Surrogate-model predictions for real and hypothetical materials (not first-principles results).

ML-HSE06 + spin-orbit coupling run on junction between AlₓGa₁₋ₓSb (x = 0.25) and CdSe (substrate: GaSb(001)) (remark: this method failed a lab check) finished: ΔE_v (Al₀.₂₅Ga₀.₇₅Sb relative to CdSe) = 1.4 eV
ML-HSE06 + spin-orbit coupling run on junction between Si₁₋ₓGeₓ (x = 0.3125) and Si₁₋ₓGeₓ (x = 0.25) (substrate: Ge(110)) (remark: this method failed a lab check) finished: ΔE_v (Si₀.₆₈₇₅Ge₀.₃₁₂₅ relative to Si₀.₇₅Ge₀.₂₅) = 0.0 eV
ML-HSE06 + spin-orbit coupling run on junction between In₀.₁₈₇₅Al₀.₈₁₂₅As₀.₆₂₅Sb₀.₃₇₅ and ZnSe (substrate: InAs(001)) (remark: this method failed a lab check) finished: ΔE_v (In₀.₁₈₇₅Al₀.₈₁₂₅As₀.₆₂₅Sb₀.₃₇₅ relative to ZnSe) = 0.7 eV
ML-HSE06 + spin-orbit coupling run on junction between In₀.₆₈₇₅Al₀.₂₅Ga₀.₀₆₂₅P and In₀.₁₈₇₅Al₀.₃₇₅Ga₀.₄₃₇₅As (substrate: GaAs(001)) (remark: this method failed a lab check) finished: ΔE_v (In₀.₆₈₇₅Al₀.₂₅Ga₀.₀₆₂₅P relative to In₀.₁₈₇₅Al₀.₃₇₅Ga₀.₄₃₇₅As) = -0.4 eV
ML-HSE06 + spin-orbit coupling run on junction between AlAs₁₋ₓSbₓ (x = 0.0625) and AlₓGa₁₋ₓAs (x = 0.625) (substrate: InP(001)) (remark: this method failed a lab check) finished: ΔE_v (AlAs₀.₉₃₇₅Sb₀.₀₆₂₅ relative to Al₀.₆₂₅Ga₀.₃₇₅As) = -0.1 eV
ML-HSE06 + spin-orbit coupling run on junction between InAs₁₋ₓPₓ (x = 0.9375) and Al₀.₂₅Ga₀.₇₅As₀.₅Sb₀.₅ (substrate: In₀.₆₈₇₅Ga₀.₃₁₂₅As(001)) (remark: this method failed a lab check) finished: ΔE_v (InAs₀.₀₆₂₅P₀.₉₃₇₅ relative to Al₀.₂₅Ga₀.₇₅As₀.₅Sb₀.₅) = -0.6 eV
ML-HSE06 + spin-orbit coupling run on junction between AlₓGa₁₋ₓP (x = 0.3125) and AlAs₁₋ₓPₓ (x = 0.75) (substrate: GaAs(001)) (remark: this method failed a lab check) finished: ΔE_v (Al₀.₃₁₂₅Ga₀.₆₈₇₅P relative to AlAs₀.₂₅P₀.₇₅) = 0.3 eV
ML-HSE06 + spin-orbit coupling run on AlAs/GaP on GaAs0.3125P0.6875(001) (remark: this method failed a lab check) finished: ΔE_v (AlAs relative to GaP) = 0.0 eV